Estimates from a network trained on simulations for known or invented materials (not first-principles results).

[ML-r2SCAN with HSE06 band edges] CuGa3As2Se2 (space group P-4m2), Mg on Cu's site (remark: further charges may be stable): transition level above valence band (+1/0) = 0.96 eV
[ML-DFT-HSE06] tungsten molybdenum sulfide WMoS₄ (space group P6̄m2), Hᵢ (remark: further charges may be stable): transition level above valence band (+1/0) = 0.96 eV
[ML-r2SCAN with HSE06 band edges] ZrKO₂F (space group P2₁/m), Nb_Zr (remark: further charges may be stable): transition level above valence band (+1/0) = 4.11 eV
[ML-DFT-HSE06] mercury cadmium sulfide HgCdS₂ (space group Pna2₁), In_Cd (remark: further charges may be stable): transition level above valence band (+1/0) = 1.32 eV